Estimated by a model fitted to DFT

1. ZrC (100) (Fm-3m) on top of TiGa<sub>3</sub> (112) (I4/mmm): estimated r²SCAN+rVV10 interface separation energy 2.18 J/m^2
2. Ti<sub>3</sub>O (10-11) (P-31c) on top of YZn (110) (Pm-3m): estimated r²SCAN+rVV10 interface separation energy 2.91 J/m^2
3. Al (111) (Fm-3m) on top of MgBe<sub>2</sub>N<sub>2</sub> (0001) (P-3m1): estimated r²SCAN+rVV10 (remark: this method failed a lab check: work of separation) interface separation energy 0.88 J/m^2
4. LaSeF (0001) (P6<sub>3</sub>/mmc) on top of GaSb (111)A (F-43m): estimated r²SCAN+rVV10 interface separation energy 0.85 J/m^2
5. Sn (110) (I4<sub>1</sub>/amd) on top of MoSi<sub>2</sub> (001) (I4/mmm): estimated r²SCAN+rVV10 interface separation energy 1.58 J/m^2
6. I4/mcm Hf2Ge(112) on R-3m Ca2Pt3O8(0001): estimated r²SCAN+rVV10 (remark: this method failed a lab check: work of separation) interface separation energy 4.12 J/m^2
7. Hf (0001) (P6<sub>3</sub>/mmc) on top of PtGe (001) (Pnma): estimated r²SCAN+rVV10 interface separation energy 3.76 J/m^2
8. BaNbO<sub>3</sub> (111) (Pm-3m) on top of MoB<sub>2</sub> (10-14) (R-3m): estimated r²SCAN+rVV10 interface separation energy 2.36 J/m^2
9. VB (001) (Cmcm) on top of Sb<sub>2</sub>TeSe<sub>2</sub> (0001) (R3m): estimated r²SCAN+rVV10 (remark: this method failed a lab check: work of separation) interface separation energy 1.41 J/m^2
10. BeSiN<sub>2</sub> (010) (Pna2<sub>1</sub>) on top of ThNiSn (110) (F-43m): estimated r²SCAN+rVV10 interface separation energy 1.87 J/m^2
11. In (101) (I4/mmm) on top of CrB (021) (Cmcm): estimated r²SCAN+rVV10 interface separation energy 3.09 J/m^2
12. PtSn<sub>2</sub> (111) (Fm-3m) on top of HfSi (001) (Pnma): estimated r²SCAN+rVV10 interface separation energy 1.74 J/m^2
13. La<sub>4</sub>Ti<sub>3</sub>O<sub>12</sub> (0001) (R-3) on top of Ba<sub>3</sub>As<sub>2</sub>O<sub>8</sub> (0001) (R-3m): estimated r²SCAN+rVV10 interface separation energy 1.36 J/m^2
14. La(111) on LaB6(111) (calcium hexaboride structure): estimated r²SCAN+rVV10 (remark: this method has passed no lab check, and failed one on pairs that react) work of interfacial separation per unit area 1.92 J/m^2
15. Sr<sub>2</sub>Nb<sub>5</sub>O<sub>9</sub> (001) (P4/mmm) on top of Pt (110) (Fm-3m): estimated r²SCAN+rVV10 interface separation energy 2.66 J/m^2
16. RuO<sub>2</sub> (100) (P4<sub>2</sub>/mnm) on top of Pb (111) (Fm-3m): estimated r²SCAN+rVV10 interface separation energy 1.16 J/m^2
17. Fm-3m CeO2(111) on P63mc ZnO(0001)B: estimated r²SCAN+rVV10 interface separation energy 1.45 J/m^2
18. Cmcm ScGe2(021) on P63/mmc V2AlC(0001): estimated r²SCAN+rVV10 interface separation energy 3.95 J/m^2
19. ZrTe<sub>2</sub> (0001) (P-3m1) on top of ZnWO<sub>4</sub> (010) (P2/c): estimated r²SCAN+rVV10 (remark: this method failed a lab check: work of separation) interface separation energy 0.32 J/m^2
20. MnIr (110) (P4/mmm) on top of Zr<sub>5</sub>Si<sub>3</sub> (10-10) (P6<sub>3</sub>/mcm): estimated r²SCAN+rVV10 interface separation energy 4.2 J/m^2
21. La<sub>10</sub>Si<sub>8</sub>O<sub>3</sub> (10-10) (P6/mmm) on top of NdPt<sub>2</sub> (111) (Fd-3m): estimated r²SCAN+rVV10 interface separation energy 2.69 J/m^2
22. film of Fe (110) on MgTiO<sub>3</sub> (0001): estimated r²SCAN+rVV10 (remark: this method failed a lab check: a work of adhesion's change between two substrates) work of interfacial separation per unit area 0.99 J/m^2
23. NbTe<sub>2</sub> (20-1) (C2/m) on top of SnO (001) (P4/nmm): estimated r²SCAN+rVV10 (remark: this method failed a lab check: work of separation) interface separation energy 0.29 J/m^2
24. Ir(111) on TaC(110) (rock salt structure): estimated r²SCAN+rVV10 (remark: this method has passed no lab check, and failed one on pairs that react) work of interfacial separation per unit area 5.15 J/m^2